Machine-learning estimates (not simulated directly):

The arsenic vacancy in As2Se3 (C2/m, monoclinic) (defect formation energy minimized over growth conditions) was studied in ML-r2SCAN+rVV10 with HSE06 band edges (remark: further charges may be stable), where its energy of defect formation with the Fermi level at the gap centre equals 0.28 eV.
A praseodymium-for-cadmium substitution in ordered CdTe0.75Se0.25 (R3m, rhombohedral) (defect formation energy minimized over growth conditions) was studied in ML-r2SCAN+rVV10 with HSE06 band edges (remark: further charges may be stable), where its energy of defect formation with the Fermi level at the gap centre equals 1.07 eV.
Interstitial S in BaNd2ZnS5 (I4/mcm) was studied in an ML model of the study of a defect (r2SCAN+rVV10, against HSE06's band edges) (remark: further charges may be stable), where its formation energy of the defect with the Fermi level at mid-gap, under growth conditions that favour it equals 1.38 eV.
A sodium-for-cadmium substitution in Cd2SnSiP4 (I-4, tetragonal) was studied in an ML model of the study of a defect (r2SCAN, against HSE06's band edges, with one trapped carrier's self-interaction removed) (remark: further charges may be stable), where its formation energy of the defect with the Fermi level at mid-gap, under growth conditions that favour it equals 0.75 eV.
Sn on In's site in HgIn4P4S (R3m) (in the growth that favours it most) was studied in ML-r2SCAN+rVV10 with HSE06 band edges (remark: further charges may be stable), where its energy of defect formation with the Fermi level at the gap centre equals -0.01 eV.
Zn on Sn's site in Cu2MgSnSe4 (Pmn21) (in the growth that favours it most) was studied in ML-r2SCAN with HSE06 band edges (remark: further charges may be stable), where its energy of defect formation with the Fermi level at the gap centre equals 1.42 eV.
Within ML-r2SCAN with HSE06 band edges, N on O's site in La3YO6 (R-3) (in the growth that favours it most) (remark: further charges may be stable) is found to have an energy of defect formation with the Fermi level at the gap centre of 1.46 eV.
Hydrogen in an interstitial position in ordered AlSb0.5P0.5 (P-4m2, tetragonal) was studied in an ML model of the study of a defect (r2SCAN, against HSE06's band edges) (remark: further charges may be stable), where its formation energy of the defect with the Fermi level at mid-gap, under growth conditions that favour it equals 1.59 eV.
A gallium-for-silicon substitution in Zn2SiO4-I was studied in an ML model of the study of a defect (r2SCAN, against HSE06's band edges) (remark: further charges may be stable), where its formation energy of the defect with the Fermi level at mid-gap, under growth conditions that favour it equals 1.62 eV.
Within an ML model of the study of a defect (r2SCAN+rVV10, against HSE06's band edges), phosphorus in an interstitial position in Sn3WO6 (C2/c, monoclinic) (remark: further charges may be stable) is found to have a formation energy of the defect with the Fermi level at mid-gap, under growth conditions that favour it of 2.68 eV.
Fluorine in an interstitial position in Cu2HgGeS4 (Pmn21, orthorhombic) was studied in an ML model of the study of a defect (r2SCAN, against HSE06's band edges) (remark: further charges may be stable), where its formation energy of the defect with the Fermi level at mid-gap, under growth conditions that favour it equals 1.53 eV.
Sb on I's site in KSnIO6 (P312) was studied in an ML model of the study of a defect (r2SCAN, against HSE06's band edges) (remark: further charges may be stable), where its formation energy of the defect with the Fermi level at mid-gap, under growth conditions that favour it equals 1.64 eV.
Within ML-r2SCAN with HSE06 band edges, the germanium vacancy in orthorhombic Ca2Ge (defect formation energy minimized over growth conditions) (remark: further charges may be stable) is found to have an energy of defect formation with the Fermi level at the gap centre of 0.55 eV.
A fluorine-for-oxygen substitution in TaVO5 (P21/c, monoclinic) (defect formation energy minimized over growth conditions) was studied in ML-r2SCAN with HSE06 band edges (remark: further charges may be stable), where its energy of defect formation with the Fermi level at the gap centre equals -0.91 eV.
Within an ML model of the study of a defect (r2SCAN+rVV10, against HSE06's band edges), Te vacancy in K7Cd4Te2As2I5 (C2) (remark: further charges may be stable) is found to have a formation energy of the defect with the Fermi level at mid-gap, under growth conditions that favour it of 1.30 eV.
Ga on Si's site in SiSeS (C2/m) (in the growth that favours it most) was studied in ML-r2SCAN+rVV10 with HSE06 band edges (remark: further charges may be stable), where its energy of defect formation with the Fermi level at the gap centre equals 0.46 eV.